magnesium molybdate in C2/m, monoclinic, hydrogen interstitial defect by ML-r²SCAN with HSE06 band edges (remark: further charges may be stable) -> transition level above valence band (0/-1) 4.8 eV
HfTaN3 in Pnma, (102) surface by ML-r2SCAN -> work function 5.4 eV
PdGa$_{5}$ on GaSb(110) by ML-r²SCAN with HSE06 band edges (remark: this method failed a lab check) -> electron barrier 0.5 eV
sodium orthoplumbate in P-1, triclinic, oxygen interstitial by ML-HSE06 (remark: further charges may be stable) -> transition level above valence band (+1/0) 1.2 eV
two-layer BaPS$_{3}$ by ML-r²SCAN+rVV10 (remark: this method failed a lab check) -> work of separation 0.24 J/m²
Zn$_{2}$Nb$_{2}$Se$_{5}$ in P1, triclinic by ML-HSE06 -> predicted band gap 0.4 eV
Mg2Nb4In2Co6B7 in Fm-3m by ML-r2SCAN -> phonon-limited resistivity at 300 K 68 μΩ cm
Sr$_{3}$Ta$_{2}$Mn$_{2}$O$_{8}$ in P1, triclinic by ML-r2SCAN -> bulk modulus 132 GPa
Si3P4 in Pnma, temperature: 300 by ML-r2SCAN -> mean lattice thermal conductivity with one isotope of each element at 300 K by the Boltzmann equation in r2SCAN 30 W/(m K)
Cd0.8125Mg0.1875Se/In0.25Al0.75As0.1875Sb0.8125 on InAs(001) by ML-HSE06 with spin–orbit coupling (remark: this method failed a lab check) -> hole barrier from the first layer into the second -1.3 eV
KBiTiO$_{4}$ in P-1, triclinic, (100) facet, from the bulk band edges by ML-HSE06 -> ionization energy 5.5 eV
orthorhombic TiGe$_{2}$(001)/tetragonal Hf$_{3}$Ge(100), lattice match 2 by ML-r²SCAN+rVV10 (remark: this method failed a lab check) -> work of separation 3.6 J/m²
cubic PbS(100)/rhombohedral NaTmS$_{2}$(10-14) by ML-r²SCAN+rVV10 (remark: this method failed a lab check) -> work of separation 0.9 J/m²
NbMoS$_{4}$ in Pm, monoclinic, (010) facet by ML-r²SCAN+D4 -> surface energy 1.0 J/m2
vacancy-ordered double perovskite Cs$_{2}$ZrCl$_{6}$(111)/monoclinic Zn$_{3}$Mo$_{2}$O$_{9}$(101), lattice match 2 by ML-r²SCAN+rVV10 (remark: this method failed a lab check) -> work of separation 0.3 J/m²
Ba7Zr3Ta4CdO24 in P-3m1 by ML-r2SCAN -> hole mass 2.7 m_e
β-(In$_{x}$Ga$_{1-x}$)$_{2}$O$_{3}$ (x = 0.125)/β-(Al$_{x}$Sc$_{1-x}$)$_{2}$O$_{3}$ (x = 0.375) heterostructure on β-Al$_{1.25}$Ga$_{0.75}$O$_{3}$(010) by an ML model of a dielectric-dependent hybrid with spin–orbit coupling (remark: this method failed a lab check) -> hole barrier from the first layer into the second -0.1 eV
SrYAgSe$_{3}$ in P2$_{1}$/m, monoclinic, temp. 300 K by ML-r²SCAN+rVV10 -> isotopically pure lattice thermal conductivity 1.4 W/(m K)
Hf impurity in Cu at T = 700 K by ML-r2SCAN -> free energy of segregation to grain boundaries -0.8 eV
amorphous SiO$_{2}$/HfO$_{2}$ interface modified by an oxide layer of 75 at.% La and 25 at.% Pa on a cation basis by ML-r2SCAN (remark: a learned potential made the glass; this method failed a lab check; the HfO2 is largely crystalline) -> threshold shift -0.47 V
TaRhIrZn in I-4m2, tetragonal by ML-r2SCAN -> predicted band gap 0.0 eV
HgGa$_{4}$P$_{4}$Te in R3m, rhombohedral by ML-r²SCAN+rVV10 -> hole mass 0.5 m_e
I4/mmm Tb2O2Te(101) on Pa-3 RuTe2(110) by ML-r²SCAN+rVV10 with HSE06 band edges (remark: 4f levels left out) -> valence offset (film less substrate) 0.6 eV
AlV$_{3}$O$_{9}$ in C2/c, monoclinic, hydrogen interstitial defect by ML-HSE06 (remark: further charges may be stable) -> transition level above valence band (+1/0) 2.5 eV
tantalum hemicarbide in P-31m, trigonal, neutral carbon monovacancy, C-rich conditions by ML-r2SCAN -> formation energy 3.0 eV
a-Hf$_{0.78}$Pb$_{0.16}$Si$_{0.06}$O$_{0.649}$N$_{0.794}$ by ML-r²SCAN+rVV10 (remark: a learned potential made the glass) -> formation energy -2.3 eV/atom
CuMgSbS$_{3}$ in P2$_{1}$2$_{1}$2$_{1}$, orthorhombic, sulfur interstitial, defect formation energy minimized over growth conditions by ML-r²SCAN with HSE06 band edges (remark: further charges may be stable) -> formation energy with Fermi level in mid gap 1.7 eV
Sr$_{3}$Y$_{2}$ScAl$_{18}$ in Pmm2, orthorhombic by ML-r2SCAN -> phonon-limited resistivity at 300 K 26 μΩ cm
Sr2Pd2In in Fdd2 by ML-r2SCAN -> formation energy -0.7 eV/atom
Sc$_{3}$Y$_{13}$O$_{24}$ in C2, monoclinic by ML-r2SCAN -> bulk modulus 154 GPa
a-Ca$_{4}$As$_{31}$Te$_{54}$S$_{11}$ by an ML model of a learned potential -> density 5.1 g/cm³
a-Al$_{2}$O$_{3}$ with a largely disordered Sc$_{3}$Os metal gate by ML-r2SCAN (remark: a learned potential made the glass) -> unrelaxed work of separation 4.5 J/m²